Properties predicted by machine learning for materials that may not exist (not simulated directly).

## Al2O3/crystalline Ti3PdC4 interface, interfacial oxygen 7 nm⁻²
ML-r²SCAN results
remark: a learned potential made the glass; this method failed a lab check
metal gate effective work function: 4.54 eV

## ZrO2/crystalline Pt3Nb interface
ML-r²SCAN results
remark: a learned potential made the glass; this method failed a lab check
metal gate effective work function: 4.55 eV